A fitted model's guesses for materials that may not exist:

Calculations on the C14H10Cl2N2O (120) surface (P-1) with ML-r2SCAN+rVV10 yield a VBM depth below vacuum of 5.57 eV.